Neural-network predictions for known or invented materials (not first-principles results).

- orthorhombic Ti4PdSr (Cmcm, No. 63): ML-DFT (r2SCAN) plasma frequency 2.11 eV
- cubic hafnium nitride (HfN) (Fm-3m, No. 225): ML-r2SCAN, from the Fermi surface mean free-carrier plasma frequency ω_pl 9.38 eV
- tetragonal W20Ta14CsSb4 (P4/mmm, No. 123): ML-DFT (r2SCAN) plasma frequency 3.29 eV
- tetragonal ordered ScGa0.2Al0.8 (P4/mmm, No. 123): ML-DFT (r2SCAN) plasma frequency 3.25 eV
- rhombohedral Al2Au4Cu (R-3m, No. 166): ML-DFT (r2SCAN) plasma frequency 7.39 eV
- orthorhombic Pt2Pd2CuZn5 (Pmma, No. 51): ML-DFT (r2SCAN) plasma frequency 6.26 eV
- Sr2Hf4TaSn2Ge2Se2 (R3m): ML-DFT (r2SCAN) plasma frequency 2.60 eV
- monoclinic In2Au6Ti (C2/m, No. 12): ML-DFT (r2SCAN) plasma frequency 3.78 eV
- monoclinic Sc8Ge3AsTe4 (P2/c, No. 13): ML-DFT (r2SCAN) plasma frequency 2.75 eV
- monoclinic ZnHgNa2As2 (P2_1/m, No. 11): ML-r2SCAN+rVV10 plasma frequency 0.52 eV
- tetragonal PtPd2Nb (I4/mmm, No. 139): ML-DFT (r2SCAN) plasma frequency 4.64 eV
- Ti45Se16 (C2/m): ML-DFT (r2SCAN) plasma frequency 1.36 eV